These calculated values have been blurred a little, so none is exact

Hafnium interstitial migration in InP (space group F-43m, #216) (zinc-blende, 2+ charge state) was studied in approximate hybrid DFT (HSE06), where its E<sub>mig</sub> for 3D diffusion equals 1.65 eV.
Vanadium interstitial migration in AlN (space group P6<sub>3</sub>mc, #186) (wurtzite, 2+ charge state, unpaired electrons: 3) was studied in approximate hybrid DFT (HSE06) (remark: r2SCAN's barrier changed by +0.47 eV from the smaller supercell to the larger, so it may not be converged in the cell's size), where its migration barrier in the (0 0 1) plane equals 2.71 eV.
Within approximate DFT (r2SCAN), cobalt interstitial migration in BeO (space group P6<sub>3</sub>mc, #186) (wurtzite, neutral charge state, unpaired electrons: 1) is found to have a migration barrier in the (0 0 1) plane of 0.23 eV.
The complex formed by calcium substituting for zirconium and germanium substituting for zirconium (Ca<sub>Zr</sub>–Ge<sub>Zr</sub>) in monoclinic ZrO<sub>2</sub> was studied in approximate hybrid DFT (HSE06), where its binding energy of the complex for E<sub>F</sub> = E<sub>v</sub> + E<sub>g</sub>/2 (> 0 is attractive) equals 0.24 eV.
Hafnium interstitial migration in Si (space group Fd-3m, #227) (diamond-cubic, 1+ charge state, unpaired electrons: 3) was studied in approximate DFT (r2SCAN) (remark: If the spin changes on the way, to 1 unpaired electrons, the barrier in r2SCAN could be as low as 2.18 eV; If the spin changes on the way, to 1 unpaired electrons, the barrier in HSE06 could be as low as 2.21 eV), where its E<sub>mig</sub> for 3D diffusion equals 2.83 eV.
Within approximate hybrid DFT (HSE06), the complex formed by titanium substituting for silicon and a carbon-site vacancy (Ti<sub>Si</sub>–V<sub>C</sub>) in 4H-SiC is found to have a (-1/-2) defect level below the bottom of the conduction band of 0.85 eV.
Within approximate DFT (r2SCAN), gold interstitial migration in HfO<sub>2</sub> (space group P2<sub>1</sub>/c, #14) (monoclinic, 3+ charge state) is found to have an E<sub>mig</sub> for 3D diffusion of 3.89 eV.
Within approximate hybrid DFT (HSE06), the complex formed by hafnium substituting for indium and zinc substituting for indium (Hf<sub>In</sub>–Zn<sub>In</sub>) in cubic In<sub>2</sub>O<sub>3</sub> is found to have a binding energy of the complex for Hf<sub>In</sub><sup>•</sup> + Zn<sub>In</sub>′ → (Hf<sub>In</sub>-Zn<sub>In</sub>)<sup>×</sup> (> 0 is attractive) of 0.31 eV.
Within approximate hybrid DFT (HSE06), nitrogen substituting for oxygen (N<sub>O</sub>) in cubic Y<sub>2</sub>O<sub>3</sub> (space group Ia-3, #206) is found to have a (+4/+2) defect level above the top of the valence band of 1.25 eV.
Within approximate hybrid DFT (HSE06), the complex formed by nitrogen substituting for oxygen and an aluminum-site vacancy (N<sub>O</sub>–V<sub>Al</sub>) in θ-Al<sub>2</sub>O<sub>3</sub> (space group C2/m, #12) (remark: N_O–v_Al(-4) may not be converged; N_O–v_Al can rearrange into a lower defect; v_Al(-3) may not be converged) is found to have a binding energy of the complex for N<sub>O</sub>′ + V<sub>Al</sub>′′′ → (N<sub>O</sub>-V<sub>Al</sub>)′′′′ (> 0 is attractive) of -1.57 eV.
Within approximate hybrid DFT (HSE06), the complex formed by titanium substituting for hafnium and yttrium substituting for hafnium (Ti<sub>Hf</sub>–Y<sub>Hf</sub>) in HfSiO<sub>4</sub> (space group I4<sub>1</sub>/amd, #141) is found to have a binding energy of the complex for Ti<sub>Hf</sub>′ + Y<sub>Hf</sub>′ → (Ti<sub>Hf</sub>-Y<sub>Hf</sub>)′′ (> 0 is attractive) of -0.14 eV.
Tantalum interstitial migration in TiO<sub>2</sub> (space group I4<sub>1</sub>/amd, #141) (anatase, 5+ charge state) was studied in approximate DFT (r2SCAN) (remark: In r2SCAN a form with the displaced host atom further from the guest, or the host further rearranged, lies up to 0.3 eV below the lowest compact form), where its E<sub>mig</sub> for 3D diffusion equals 2.7 eV.
Within approximate hybrid DFT (HSE06), Al on Zn's site next to Cl on O's site in wurtzite ZnO (space group P63mc) is found to have a binding energy of the complex for Al<sub>Zn</sub><sup>•</sup> + Cl<sub>O</sub><sup>•</sup> → (Al<sub>Zn</sub>-Cl<sub>O</sub>)<sup>••</sup> (> 0 is attractive) of -0.93 eV.
Within approximate DFT (r2SCAN), nitrogen interstitial migration in SrTiO<sub>3</sub> (space group I4/mcm, #140) (tetragonal, 1- charge state) is found to have an E<sub>mig</sub> for 3D diffusion of 1.28 eV.
Within approximate hybrid DFT (HSE06), the complex formed by phosphorus substituting for germanium and silicon substituting for germanium (P<sub>Ge</sub>–Si<sub>Ge</sub>) in alpha-quartz GeO<sub>2</sub> (space group P3<sub>1</sub>21, #152) is found to have a binding energy of the complex for Fermi level at the host's own trapped hole's level (> 0 is attractive) of 0.25 eV.
The complex formed by lithium substituting for magnesium and a magnesium-site vacancy (Li<sub>Mg</sub>–V<sub>Mg</sub>) in B1 MgO was studied in approximate hybrid DFT (HSE06), where its (-1/-2) defect level above the top of the valence band equals 1.2 eV.